Estimated by a model fitted to DFT

m-HfO2, aluminum-cobalt pair (Al_Hf–Co_i) by ML-HSE06 (remark: shallow levels aren't counted) => (2+/+) defect level below the bottom of the conduction band 3.92 eV
c-BN, Mo substitutional on B next to a Cu substitutional on B by ML-HSE06 (remark: shallow levels aren't counted) => (+/0) defect level below the bottom of the conduction band 3.71 eV
bixbyite In2O3 (Ia-3), scandium-nitrogen pair (Sc_In–N_i) by estimated HSE06 (remark: shallow levels aren't counted) => (+/0) defect level below the bottom of the conduction band 0.57 eV
alpha-quartz SiO2 (P3221), lutetium-zirconium pair (Lu_Si–Zr_Si) by ML-estimated HSE06 (remark: shallow levels aren't counted) => (+/0) defect level below the bottom of the conduction band 6.76 eV
monoclinic Ga2O3, oxygen-copper pair (O_Ga–Cu_i) by surrogate HSE06 (remark: shallow levels aren't counted) => (−/3−) defect level below the bottom of the conduction band 0.03 eV
α-Al2O3 (R-3c), interstitial Co next to interstitial Ni by estimated HSE06 (remark: shallow levels aren't counted) => (−/2−) defect level below the bottom of the conduction band 0.04 eV
InGaZnO4 (P2/m), calcium-strontium pair (Ca_Ga–Sr_In), ordered alloy structure by ML-estimated HSE06 (remark: shallow levels aren't counted) => (0/−) defect level below the bottom of the conduction band 2.37 eV
wurtzite ZnO (P63mc), nitrogen-sulfur pair (N_O–S_O) by surrogate HSE06 (remark: shallow levels aren't counted) => (+/0) defect level below the bottom of the conduction band 1.63 eV
zinc-blende GaSb (F-43m), arsenic-oxygen pair (As_Sb–O_Sb) by ML-predicted HSE06 (remark: shallow levels aren't counted) => (+/−) defect level below the bottom of the conduction band 0.38 eV
4H-SiC, chlorine-chlorine pair (Cl_C–Cl_C) by estimated HSE06 (remark: shallow levels aren't counted) => (+/0) defect level below the bottom of the conduction band 0.75 eV
c-Si, aluminum-gallium pair (Al_Si–Ga_Si) by ML-predicted HSE06 (remark: shallow levels aren't counted) => (0/−) defect level below the bottom of the conduction band 0.73 eV
cubic BAs (F-43m), arsenic-chlorine pair (As_B–Cl_i) by surrogate HSE06 (remark: shallow levels aren't counted) => (2+/+) defect level below the bottom of the conduction band 1.82 eV